VAsO$_{4}$ in P$\bar{1}$, #2 by ML-DFT-r2SCAN → ion-clamped dielectric constant 4.5
Mg3Sc2MoO9 in P-3m1 by ML-DFT-r2SCAN → ion-clamped dielectric constant 4.7
In$_{2}$Te$_{3}$Au$_{2}$Se$_{3}$ in Pbcm, #57 by ML-HSE06, on the structure from r2SCAN → ion-clamped dielectric constant from the HSE06 hybrid functional 10
MgAu$_{2}$O$_{4}$ in P2$_{1}$2$_{1}$2, #18 by ML-DFT-r2SCAN → r2SCAN electronic dielectric constant 6.3
Cd2Zn2AsSeSBr in P2221 by ML-DFT-r2SCAN → r2SCAN electronic dielectric constant 6.3
RaSiO$_{3}$ in P$\bar{1}$, #2 by ML-DFT-r2SCAN → r2SCAN electronic dielectric constant 2.9
CaLa3Mn2TiNbO12 in P21 by ML-r2SCAN+U and HSE06 → ion-clamped dielectric constant 4.7
Ba$_{3}$SrSc$_{2}$In$_{2}$S$_{10}$ in Cmc2$_{1}$, #36 by ML-DFT-HSE06 → ion-clamped dielectric constant 5.3
CuBSe$_{2}$ in R$\bar{3}$m, #166 by ML-DFT-r2SCAN → ion-clamped dielectric constant 8
AlCrO$_{2}$(OH)$_{2}$ in Pm, #6 by ML-r2SCAN+U and HSE06 → ion-clamped dielectric constant 3.6
Sr$_{3}$Al$_{2}$As$_{4}$ in C2/c, #15 by ML-DFT-r2SCAN → ion-clamped dielectric constant 8.0
RbTlBr4 in Cm by ML-r2SCAN and r2SCAN+rVV10 → ion-clamped dielectric constant 3.4
TmCuO$_{2}$ in P3m1, #156 by ML-DFT-r2SCAN → r2SCAN electronic dielectric constant 5.1
Sc$_{2}$SnO$_{4}$ in Fd$\bar{3}$m, #227 by ML-DFT-r2SCAN → r2SCAN electronic dielectric constant 5.3
BaGaB$_{3}$O$_{7}$ in Cmme, #67 by ML-DFT-r2SCAN → ion-clamped dielectric constant 3.3
Sm2HoTl3Se6 in P-6 by ML-r2SCAN and r2SCAN+rVV10 → ion-clamped dielectric constant 7.8